Machine-learning estimates, not calculations

estimated r2SCAN+rVV10 run on cubic CoSi(100)/cubic AgCl(100) (remark: this method failed a lab check: work of separation) finished: W_sep = 1.19 J m⁻²
estimated r2SCAN+rVV10 run on Pm-3m Ti3AlN(100) on Pm-3m Ca3PN(100) (remark: this method failed a lab check: work of separation) finished: W_sep = 1.69 J m⁻²
estimated r2SCAN+rVV10 run on cubic YB6(110)/rock-salt ThP(100) finished: W_sep = 2.08 J m⁻²
estimated r2SCAN+rVV10 run on hexagonal Ti(10-10)/cubic ScPt(110) finished: W_sep = 3.28 J m⁻²
estimated r2SCAN+rVV10 run on Heusler Co2MnSn(100)/hexagonal Co(0001) finished: W_sep = 4.39 J m⁻²
estimated r2SCAN+rVV10 run on Y(0001)/Pd-terminated PdCoO2(0001) (remark: this method has passed no lab check, and failed one on pairs that react) finished: W_sep = 4.99 J m⁻²
estimated r2SCAN+rVV10 run on P6/mmm NdGa2(0001) on Pm-3m NdCd(110) finished: W_sep = 2.22 J m⁻²
estimated r2SCAN+rVV10 run on Fm-3m YB12(110) on P6/mmm MgB2(10-11) finished: W_sep = 3.21 J m⁻²